Estimated by a model fitted to DFT

Calculations on the ZrS(001) (P4/nmm)/MgPdF6(01-12) (R-3) interface with ML-predicted r²SCAN+rVV10 (remark: this method failed a lab check: work of separation) yield a work of separation of 2.95 J/m².

With ML-predicted r²SCAN+rVV10, we obtain for P6/mmm NbAu2(11-20) on Fm-3m YSe(100) a work of separation of 2.06 J/m².

With ML-predicted r²SCAN+rVV10, we obtain for the Pd16S7(110) (I-43m)/SiC2N4(110) (Pn-3m) interface (remark: this method failed a lab check: work of separation) a work of separation of 0.54 J/m².

With ML-predicted r²SCAN+rVV10, we obtain for the Y2BiO2(101) (I4/mmm)/Ac(111) (Fm-3m) interface a work of separation of 1.88 J/m².

With ML-predicted r²SCAN+rVV10, we obtain for the TiIr3(111) (Pm-3m)/PdTe2(0001) (P-3m1) interface a work of separation of 2.36 J/m².

Calculations on the Ti(10-11) (P63/mmc)/Pt2Te3(0001) (R-3m) interface with ML-predicted r²SCAN+rVV10 yield a work of separation of 2.2 J/m².

With ML-predicted r²SCAN+rVV10, we obtain for the SrSn(010) (Cmcm)/CuAlO2(01-12) (R-3m) interface (remark: this method failed a lab check: work of separation) a work of separation of 0.82 J/m².

Calculations on the LiPd(0001) (P-6m2)/Au(110) (Fm-3m) interface with ML-predicted r²SCAN+rVV10 yield a work of separation of 2.95 J/m².

With ML-predicted r²SCAN+rVV10, we obtain for Pm-3m ScPd3(100) on R-3c Zr3O(10-11) a work of separation of 3.8 J/m².

With ML-predicted r²SCAN+rVV10, we obtain for the Bi(01-12) (R-3m)/Zn(10-10) (P63/mmc) interface a work of separation of 0.83 J/m².

With ML-predicted r²SCAN+rVV10, we obtain for the LuRh2(110) (Fd-3m)/TiH2(101) (I4/mmm) interface a work of separation of 3.07 J/m².

Calculations on Sb(0001)/rutile-structured TiO2(100) with ML-predicted r²SCAN+rVV10 (remark: this method failed a lab check: a work of adhesion's change between two substrates) yield a work of separation of 0.28 J/m².